Machine-learning estimates

Li3IrFe4O8 in C2/m by ML-r2SCAN+U => formation energy -1.7 eV/atom
Ge0.90625Sn0.09375/Si0.5Ge0.5 on Si0.5Ge0.5(001) by ML-HSE06 with spin–orbit coupling (remark: this method failed a lab check) => electron barrier from the first layer into the second -0.1 eV